These calculated values have been blurred a little, so none is exact

Crystal	Symmetry	Case	Theory	Remark	Result
c-Si	-	Pt substitutional paired with a Te substitutional	approximate HSE06	-	(2+/+) charge transition level above the VBM -0.01 eV
m-HfO$_{2}$	-	substitutional Si impurity at the Hf site paired with a substitutional W impurity at the Hf site	approximate HSE06	-	(+/0) charge transition level above the VBM 4.16 eV
hafnon (HfSiO$_{4}$)	-	Si-on-Hf antisite paired with a substitutional Ti impurity at the Hf site	approximate HSE06	Si_Hf–Ti_Hf(-4) may not be converged	E$_{b}$ (($\mathrm{Si_{Hf}}$-$\mathrm{Ti_{Hf}}$)$^{4-}$ from $\mathrm{Si_{Hf}}^{2-}$ + $\mathrm{Ti_{Hf}}^{2-}$, > 0 is attractive) -0.19 eV
2H-WS$_{2}$	-	substitutional N impurity at the S site paired with a missing W atom	approximate HSE06	-	E$_{b}$ (($\mathrm{N_{S}}$-$\mathrm{v_{W}}$)$^{0}$ from $\mathrm{N_{S}}^{0}$ + $\mathrm{v_{W}}^{0}$, > 0 is attractive) 0.17 eV
wurtzite GaN	-	substitutional Mn impurity at the Ga site paired with a missing Ga atom	approximate HSE06	-	E$_{b}$ (($\mathrm{Mn_{Ga}}$-$\mathrm{v_{Ga}}$)$^{2-}$ from $\mathrm{Mn_{Ga}}^{-}$ + $\mathrm{v_{Ga}}^{-}$, > 0 is attractive) 0.22 eV
zinc-blende ZnSe	-	diffusion of interstitial As, singly negative	approximate r2SCAN	In r2SCAN, at the highest saddle, a mostly filled level lies 0.18 eV above the host's conduction edge, so with that method's gap the defect may not hold this charge there	ΔE$_{m}$ for 3D migration 0.68 eV
diamond-cubic C	-	diffusion of interstitial B, singly negative, unpaired electrons: 2	approximate HSE06	-	ΔE$_{m}$ for 3D migration 3.92 eV
HfZrO4	Pc	N on O's site next to N on O's site, an ordered alloy	approximate HSE06	N_O–N_O(+4) may not be converged	(4+/3+) charge transition level below the CBM 3.85 eV
low quartz (SiO$_{2}$)	-	missing Si atom paired with an interstitial H atom	approximate HSE06	-	E$_{b}$ (neutral defects, > 0 is attractive) 5.03 eV
3C-SiC	-	substitutional B impurity at the C site paired with an interstitial H atom	approximate HSE06	-	E$_{b}$ (($\mathrm{B_{C}}$-$\mathrm{H_{i}}$)$^{0}$ from $\mathrm{B_{C}}^{-}$ + $\mathrm{H_{i}}^{+}$, > 0 is attractive) 1.25 eV
cubic Y$_{2}$O$_{3}$	-	substitutional Al impurity at the Y site paired with a missing O atom	approximate HSE06	-	(−/2−) charge transition level above the VBM 5.6 eV
sapphire (Al$_{2}$O$_{3}$)	-	substitutional Zr impurity at the Al site paired with an interstitial H atom	approximate HSE06	-	E$_{b}$ (E$_{F}$ at the CBM, > 0 is attractive) 0.56 eV